Estimates from a network trained on simulations for materials that may not exist:

* Y₂Mn₂O₃S₂ [I4/mmm], (001) face: ML-DFT (r2SCAN) γ_surf 0.74 J/m2